All values below are estimates from a machine-learned model of what the named method would give, not calculations or measurements. Some random noise has been added.

The ML-estimated HSE06 result for the interstitial detachment energy (cost of moving the added interstitial far from the cluster, all species neutral) of the Ta_i defect attached to a complex of one vacancy and four Te on adjoining lattice sites in germanium is 1.2 eV.
In the case of the dopant-decorated vacancy Be4V in Si (Fd-3m) after capturing interstitial Ti, the interstitial trapping energy (energy before capture minus energy after, neutral charge states throughout) from ML-estimated HSE06 is about 2.4 eV.
[ML-estimated HSE06] The pair binding strength (energy by which the neutral pair lies below its separate neutral constituents) for the 1NN complex of Cd occupying one Si site with Sn substituting for Si in SiGe is about 0.00 eV.
ML-estimated HSE06 puts the sequential binding energy (energy with which the preformed neutral cluster holds one further neutral interstitial) for the defect in Si made by adding an interstitial W atom to a vacancy decorated with three S on adjacent substitutional sites at about 1.5 eV.
Q: What is the ML-estimated HSE06 incremental binding energy (separate cluster and interstitial minus the combined complex, all neutral) for germanium containing the Hf interstitial attached to the Si4V cluster? A: 3.5 eV.
For a dopant-vacancy complex of composition BiB2V in Si (Fd-3m), ML-estimated HSE06 gives the vacancy-dopant cluster binding energy (amount by which the neutral cluster lies below all its isolated neutral parts) as 3.53 eV.
Property: trapping energy (energy released when the neutral cluster binds one more neutral interstitial); system: the defect in silicon made by adding an interstitial Ti atom to the vacancy-dopant cluster Ga2V; ML-estimated HSE06 value: 2.1 eV.
Here the association energy (energy released on pairing, with all species neutral) for the Mn interstitial immediately neighbouring the N_Si substitutional defect in Si is given by ML-estimated HSE06 as 1.7 eV.
We report the ML-estimated HSE06 defect-pair binding energy (all species neutral, positive for attraction) for the 1NN complex of the O-on-Ge substitution with substitutional W on the Ge site in SiGe, ordered as zinc blende (the real alloy is random) as 0.9 eV.
In this work, the pair binding strength (energy by which the neutral pair lies below its separate neutral constituents) for a pair of adjacent defects in SiGe (F-43m) comprising Cu substituting for Si and Sc substituting for Si at the ML-estimated HSE06 level is 0.6 eV.
This section concerns interstitial Na attached to a single C2V defect in silicon (remark: all defects neutral), whose stepwise interstitial binding energy in ML-estimated HSE06 is 3.9 eV.
The defect-pair binding energy (all species neutral, positive for attraction) that ML-estimated HSE06 assigns to a defect pair in SiGe (F-43m) with a single Fe atom replacing Si next to Ga occupying one Si site is 0.3 eV.
The ML-estimated HSE06 pair dissociation energy (energy needed to split the neutral pair into isolated neutral defects) for the Co-on-Ge substitution next to substitutional vanadium on the Ge site in SiGe, ordered as zinc blende (the real alloy is random) is about 1.6 eV.
For reference, the ML-estimated HSE06 binding energy for a substitutional Al atom and one Te atom in place of a host Ge atom side by side in germanium (remark: all defects neutral) is 1.5 eV.
The entry for an interstitial Co atom in the first coordination shell of Zr occupying one Ge site in SiGe, ordered as zinc blende (the real alloy is random) records the ML-estimated HSE06 neutral-pair binding energy as 1.24 eV.
The ML-estimated HSE06 data give the defect-pair binding energy (all species neutral, positive for attraction) for Au occupying one Si site and one Cl atom in an interstitial position side by side in Si as 1.22 eV.
Evaluating the association energy (energy released on pairing, with all species neutral) for a single N atom replacing Ge and interstitial Cu on neighbouring sites in germanium with ML-estimated HSE06 gives 1.63 eV.
